Estimates, from a fitted model

Columns: ML-estimated band gap [electron volts]; ML-estimated Young's modulus E [GPa]; ML-estimated formation enthalpy [eV/at.]; ML-estimated atomic volume Ω [Å³ per atom]
monoclinic CoC2(ON)2 (#12): 3.90 54 -0.49 12.8
La3InCuSe7: 1.82 67 -1.64 26
Mo0.26W0.74S1.6Se0.4: 1.95 100 -0.88 18.3
K1.7Na0.3S: 2.59 29 -1.32 31
As0.05Sb0.95AgO2: 2.48 42 -1.00 16.0
CsHoMgS3: 3.62 50 -2.00 27
Ca0.98Sr0.02ZnF4: 8.64 51 -3.43 13.0
BaMnH9: 2.61 47 -0.18 10.0
HfAg2SnSe4: 0.92 43 -0.67 24
KGdZnTe3: 1.98 32 -1.22 33
K2TeWO6: 3.78 53 -1.96 16.1
KLi2As: 1.52 39 -0.67 23
Tl0.1In3.9Se3: 0.69 45 -0.46 28
triclinic Na2Pd0.9Pt0.1Se2O8 (#2): 2.23 40 -1.17 14.7
Zr0.88Mn0.12O2: 3.43 230 -3.56 11.4
BaTa2O6: 3.65 190 -3.24 13.7